| Compound | Theory | Remark | Unrelaxed W_sep [J/m^2] |
|---|---|---|---|
| Al2O3 with a Mg3Ti metal gate | ML-r2SCAN | a learned potential made the glass | 1.7 |